1. body-centered tetragonal In(101) on top of orthorhombic Y3TaO7(010), coincidence cell 2: ML-r2SCAN+rVV10 with HSE06 band edges (remark: this method failed a lab check) electron injection barrier 1.43 eV
2. cubic ScB12(111) on top of chalcopyrite CuInTe2(001), coincidence cell 2: ML-r2SCAN+rVV10 with HSE06 band edges (remark: this method failed a lab check) electron injection barrier 0.72 eV
3. hexagonal TaSi2(0001) on top of cubic InP(100): ML-r2SCAN+rVV10 with HSE06 band edges (remark: this method failed a lab check) electron injection barrier 0.52 eV
4. tetragonal TiAl3(001) on top of perovskite LaRhO3(001): ML-r2SCAN+rVV10 with HSE06 band edges (remark: this method failed a lab check) electron injection barrier 0.74 eV
5. Immm Nb3B4(001) on P63mc MgTe(10-10), fit 2: ML-r2SCAN+rVV10 with HSE06 band edges (remark: this method failed a lab check) electron injection barrier 1.25 eV
6. cubic LaMg2(110) on top of B1 KI(100): ML-r2SCAN+rVV10 with HSE06 band edges (remark: this method failed a lab check) electron injection barrier 0.96 eV
7. D022 NbGa3(101) on top of zircon-type NbBO4(110): ML-r2SCAN+rVV10 with HSE06 band edges (remark: this method failed a lab check) electron injection barrier 0.52 eV
8. Cmcm ZrSi(001) on Pm-3m ScF3(100): ML-r2SCAN+rVV10 with HSE06 band edges (remark: this method failed a lab check) electron injection barrier 1.52 eV
9. Fm-3m Au(100) on I4/mmm Pr2O2Te(103): ML-r2SCAN+rVV10 with HSE06 band edges (remark: this method failed a lab check; 4f levels left out) electron injection barrier 1.50 eV
10. orthorhombic CoB(210) on top of hexagonal SrIn2P2(0001): ML-r2SCAN+rVV10 with HSE06 band edges (remark: this method failed a lab check) electron injection barrier 0.97 eV
11. Fm-3m Co(111) on P42/mnm TiO2(100): ML-r2SCAN+rVV10 with HSE06 band edges (remark: this method failed a lab check) electron injection barrier 0.57 eV
12. Fd-3m YIr2(100) on C2/c Ta2O5(100): ML-r2SCAN+rVV10 with HSE06 band edges (remark: this method failed a lab check) electron injection barrier 0.63 eV
13. orthorhombic NiSi(001) on top of rhombohedral InF3(01-12): ML-r2SCAN+rVV10 with HSE06 band edges (remark: this method failed a lab check) electron injection barrier 0.66 eV
14. hexagonal Ti(0001) on top of tetragonal CdAs2(100): ML-r2SCAN+rVV10 with HSE06 band edges (remark: this method failed a lab check) electron injection barrier 0.10 eV
15. delafossite PtCoO2(0001) on top of monoclinic Nb2O5(100): ML-r2SCAN+rVV10 with HSE06 band edges (remark: this method failed a lab check) electron injection barrier 0.97 eV
16. TiSi2(001) (Cmcm) on top of hexagonal CaP(10-10): ML-r2SCAN+rVV10 with HSE06 band edges (remark: this method failed a lab check) electron injection barrier 0.27 eV
17. I4/mmm MoSi2(001) on I41/amd YPO4(110): ML-r2SCAN+rVV10 with HSE06 band edges (remark: this method failed a lab check) electron injection barrier 2.62 eV
18. cubic ScSb(100) on top of cubic CsAu(110): ML-r2SCAN+rVV10 with HSE06 band edges (remark: this method failed a lab check) electron injection barrier 0.06 eV
19. R-3m PtCoO2(11-20) on R-3m Ba3Nb2O8(0001): ML-r2SCAN+rVV10 with HSE06 band edges (remark: this method failed a lab check) electron injection barrier 2.49 eV
20. tetragonal TiAl3(101) on top of trigonal SrZn2P2(0001), coincidence cell 2: ML-r2SCAN+rVV10 with HSE06 band edges (remark: this method failed a lab check) electron injection barrier 0.60 eV
21. γ′-Cu3Al(100) on top of orthorhombic SrV2O6(100): ML-r2SCAN+rVV10 with HSE06 band edges (remark: this method failed a lab check) electron injection barrier 0.45 eV
22. cubic ScAl3(100) on top of pyrochlore Gd2Sn2O7(110): ML-r2SCAN+rVV10 with HSE06 band edges (remark: this method failed a lab check; 4f levels left out) electron injection barrier 0.98 eV
23. body-centered tetragonal In(001) on top of marcasite-type OsSb2(101): ML-r2SCAN+rVV10 with HSE06 band edges (remark: this method failed a lab check) electron injection barrier 0.52 eV
24. rhombohedral MoB2(10-14) on top of monoclinic VS4(010): ML-r2SCAN+rVV10 with HSE06 band edges (remark: this method failed a lab check) electron injection barrier 1.15 eV